{"formula": "Ca3La8Nb6W2N24", "sg": "C2/c", "xc": "ML-r2SCAN", "ε_ion": 36.4}
{"formula": "CsCdCl3", "sg": "P63/mmc", "xc": "ML-r²SCAN and r²SCAN+rVV10", "ε_ion": 4.7}
{"formula": "CaSc2(P2O7)2", "sg": "P-1", "xc": "ML-r2SCAN", "ε_ion": 6.7}
{"formula": "Hg2TiSe2S2", "sg": "P21/m", "xc": "ML-r²SCAN and r²SCAN+rVV10", "ε_ion": 9.6}
{"formula": "BaAuF4", "sg": "I4/mcm", "xc": "ML-r²SCAN and HSE06", "ε_ion": 4.34}
{"formula": "Ba5I2O8", "sg": "Pc", "xc": "ML-r2SCAN", "ε_ion": 14.3}
{"formula": "ordered SrS0.5Te0.5", "sg": "P4/nmm", "xc": "ML-r²SCAN and r²SCAN+rVV10", "ε_ion": 6.4}
{"formula": "BiCoF6", "sg": "P-1", "xc": "ML-r²SCAN+U and HSE06", "ε_ion": 11.3}
{"formula": "Sr2CaHfS5", "sg": "Cmc21", "xc": "ML-r2SCAN", "ε_ion": 15.6}
{"formula": "MoF3", "sg": "P-31c", "xc": "ML-r²SCAN+U+rVV10 and HSE06", "ε_ion": 2.04}
{"formula": "Zn2Ge2SbP3", "sg": "C2", "xc": "ML-r²SCAN and r²SCAN+rVV10", "ε_ion": 1.66}
{"formula": "Ag2CoSnF8", "sg": "P-1", "xc": "ML-r2SCAN", "ε_ion": 4.56}
{"formula": "In2Bi2P2Se11", "sg": "P-1", "xc": "ML-r²SCAN and r²SCAN+rVV10", "ε_ion": 10.1}
{"formula": "Rb2AgAuCl6", "sg": "I4/mmm", "xc": "ML-r²SCAN and r²SCAN+rVV10", "ε_ion": 3.64}
{"formula": "Cu(HTeS3)2", "sg": "P21/c", "xc": "ML-r²SCAN and HSE06", "ε_ion": 4.38}
{"formula": "Mn2Fe3Sn2HgF16", "sg": "P-1", "xc": "ML-r²SCAN+U and HSE06", "ε_ion": 10.3}